compound & theory & remark & formation energy per atom [eV/atom] \\
\hline
amorphous Ta56Si26Y14Sc4 oxynitride with 30% N & ML-DFT (r2SCAN) & a learned potential made the glass & -2.43 \\
amorphous Ge28Ga7Si7Te44S14 & ML-r2SCAN+D3 & a learned potential made the glass & -0.10 \\
a-Ga$_{0.36}$Si$_{0.08}$As$_{0.15}$S$_{0.41}$ & ML-r2SCAN+D3 & a learned potential made the glass & -0.52 \\
amorphous As43Si17Se30Te10 & ML-r2SCAN+D3 & a learned potential made the glass & -0.07 \\
amorphous As26Ge14Si12Te48 & ML-r2SCAN+D3 & a learned potential made the glass & 0.07 \\
amorphous Ti60Mg40 oxynitride with 21% N & ML-DFT (r2SCAN) & a learned potential made the glass & -2.44 \\
a-Sb–Te (10 at.% Sb and 90 at.% Te) & ML-r2SCAN+D3 & a learned potential made the glass & 0.08 \\
a-Si$_{0.6}$Al$_{0.22}$La$_{0.18}$O$_{1.8}$ & ML-DFT (r2SCAN) & a learned potential made the glass & -3.12 \\
amorphous silicon scandium lanthanum oxynitride (La/(Si+Sc+La) = 0.12, Sc/(Si+Sc+La) = 0.11, N/(N+O) = 0.24) & ML-DFT (r2SCAN) & a learned potential made the glass & -2.58 \\
amorphous Mg42Al32Ta23Si3 oxide & ML-DFT (r2SCAN) & a learned potential made the glass & -2.99 \\
a-Ge$_{0.1}$Sb$_{0.21}$Te$_{0.12}$S$_{0.57}$ & ML-r2SCAN+D3 & a learned potential made the glass & -0.16 \\
a-Al$_{0.51}$Y$_{0.43}$Si$_{0.06}$O$_{1.53}$ & ML-DFT (r2SCAN) & a learned potential made the glass & -3.41 \\